Output of a DFT surrogate for known or invented materials

When BeSnAs2 (space group I-42d) (temperature: 300) is calculated with ML-r2SCAN, the Tr(κ_L)/3 of the isotopically pure material at 300 K (BTE, r2SCAN functional) is 27.6 W m⁻¹ K⁻¹.

We ran ML-r2SCAN on Na3YBr6 (space group P-31c) and found that its Tr(κ_L)/3 of the isotopically pure material at 300 K (BTE, r2SCAN functional) is 0.51 W m⁻¹ K⁻¹.

When CaLa2O4 (space group Fd-3m) (temperature: 300) is calculated with ML-r2SCAN, the Tr(κ_L)/3 of the isotopically pure material at 300 K (BTE, r2SCAN functional) is 7.7 W m⁻¹ K⁻¹.

When Ba2Ca2SbAsO (space group P2) (at 300 K) is calculated with ML-r2SCAN+rVV10, the isotopically pure lattice thermal conductivity is 2.47 W m⁻¹ K⁻¹.

We ran ML-r2SCAN on SrTiSi3O9 (space group P-6c2) (at 300 K) and found that its isotopically pure lattice thermal conductivity is 3.12 W m⁻¹ K⁻¹.

When Rb3W2F9 (space group P-1) (at 300 K) is calculated with ML-r2SCAN+U+rVV10, the isotopically pure lattice thermal conductivity is 0.62 W m⁻¹ K⁻¹.

When Cd3Zn17S20 (space group P-4) is calculated with ML-r2SCAN, the Tr(κ_L)/3 of the isotopically pure material at 300 K (BTE, r2SCAN functional) is 13.6 W m⁻¹ K⁻¹.

We ran ML-r2SCAN+U on Mg(Se2)F (space group C2221) (at 300 K) and found that its isotopically pure lattice thermal conductivity is 2.29 W m⁻¹ K⁻¹.

We ran ML-r2SCAN on Y2Ag3BiSe6 (space group P2) (at 300 K) and found that its isotopically pure lattice thermal conductivity is 0.56 W m⁻¹ K⁻¹.

When Mg2Sn3O8 (space group P4332) (at 300 K) is calculated with ML-r2SCAN, the isotopically pure lattice thermal conductivity is 11.7 W m⁻¹ K⁻¹.

When Ba2SrAu2Al2O5 (space group P1) is calculated with ML-r2SCAN, the Tr(κ_L)/3 of the isotopically pure material at 300 K (BTE, r2SCAN functional) is 0.89 W m⁻¹ K⁻¹.

We ran ML-r2SCAN+U on NiScF6 (space group P-1) (at 300 K) and found that its isotopically pure lattice thermal conductivity is 4.9 W m⁻¹ K⁻¹.

When KTbCdSe3 (space group P213) (at 300 K) is calculated with ML-r2SCAN+rVV10, the isotopically pure lattice thermal conductivity is 0.84 W m⁻¹ K⁻¹.

When BaSnGe (space group Pnma) is calculated with ML-r2SCAN+rVV10, the Tr(κ_L)/3 of the isotopically pure material at 300 K (BTE, r2SCAN functional) is 0.75 W m⁻¹ K⁻¹.

We ran ML-r2SCAN on LaBiO3 (space group P21/c) (at 300 K) and found that its isotopically pure lattice thermal conductivity is 1.97 W m⁻¹ K⁻¹.

When ZrPN3 (space group C2/c) (at 300 K) is calculated with ML-r2SCAN, the isotopically pure lattice thermal conductivity is 8.7 W m⁻¹ K⁻¹.

We ran ML-r2SCAN on KMgAlP2 (space group Cccm) and found that its Tr(κ_L)/3 of the isotopically pure material at 300 K (BTE, r2SCAN functional) is 3.9 W m⁻¹ K⁻¹.

We ran ML-r2SCAN on ZnBe3O4 (space group R3m) and found that its Tr(κ_L)/3 of the isotopically pure material at 300 K (BTE, r2SCAN functional) is 49 W m⁻¹ K⁻¹.

When Ba4Y2AlFeO12 (space group C2/c) (at 300 K) is calculated with ML-r2SCAN+U, the isotopically pure lattice thermal conductivity is 2.35 W m⁻¹ K⁻¹.

When Ba2ScInS5 (space group Cmc21) (at 300 K) is calculated with ML-r2SCAN+rVV10, the isotopically pure lattice thermal conductivity is 2.17 W m⁻¹ K⁻¹.

We ran ML-r2SCAN+rVV10 on Sr2InAlSe5 (space group Cmc21) (at 300 K) and found that its isotopically pure lattice thermal conductivity is 1.05 W m⁻¹ K⁻¹.

When Rb2PdWS4 (space group Fddd) is calculated with ML-r2SCAN+rVV10, the Tr(κ_L)/3 of the isotopically pure material at 300 K (BTE, r2SCAN functional) is 0.75 W m⁻¹ K⁻¹.

We ran ML-r2SCAN+rVV10 on CdAlGeAs3 (space group I-42d) (at 300 K) and found that its isotopically pure lattice thermal conductivity is 10.6 W m⁻¹ K⁻¹.

When HgBeSe2 (space group Pna21) (at 300 K) is calculated with ML-r2SCAN, the isotopically pure lattice thermal conductivity is 1.35 W m⁻¹ K⁻¹.

We ran ML-r2SCAN on Lu2O2S (space group P-3m1) (at 300 K) and found that its isotopically pure lattice thermal conductivity is 16.0 W m⁻¹ K⁻¹.

When Zn2ZrO4 (space group P4322) (at 300 K) is calculated with ML-r2SCAN, the isotopically pure lattice thermal conductivity is 4.1 W m⁻¹ K⁻¹.

We ran ML-r2SCAN on C13H19N3O2 (space group P21) and found that its Tr(κ_L)/3 of the isotopically pure material at 300 K (BTE, r2SCAN functional) is 1.34 W m⁻¹ K⁻¹.

We ran ML-r2SCAN+U on Y2CuAgO6 (space group I-42d) (at 300 K) and found that its isotopically pure lattice thermal conductivity is 6.4 W m⁻¹ K⁻¹.

When Fr3K3Ta2Se8 (space group P-1) (at 300 K) is calculated with ML-r2SCAN+rVV10, the isotopically pure lattice thermal conductivity is 0.244 W m⁻¹ K⁻¹.

We ran ML-r2SCAN on Sr3Ca3Si2Ge (space group P21) (at 300 K) and found that its isotopically pure lattice thermal conductivity is 1.44 W m⁻¹ K⁻¹.

When AgMg2GaS4 (space group I-42m) (at 300 K) is calculated with ML-r2SCAN, the isotopically pure lattice thermal conductivity is 3.4 W m⁻¹ K⁻¹.

When FeAl2 (space group Fddd) (at 300 K) is calculated with ML-r2SCAN, the isotopically pure lattice thermal conductivity is 15.1 W m⁻¹ K⁻¹.